# Output of a DFT surrogate for real and hypothetical materials (not simulated directly)

ML-r²SCAN gives BaCa2Au6 in Immm an E<sub>f</sub> of -0.72 eV atom⁻¹.
ML-r²SCAN gives Na<sub>2</sub>AlO<sub>2</sub> in P-3m1, #164 an E<sub>f</sub> of -2.08 eV atom⁻¹.
ML-r²SCAN gives Mn2TiAs4 in C2/m an E<sub>f</sub> of -0.49 eV atom⁻¹.
ML-r²SCAN predicts that Ca<sub>2</sub>MgSn<sub>8</sub> in P4/mmm, #123 has an E<sub>f</sub> of -0.22 eV atom⁻¹.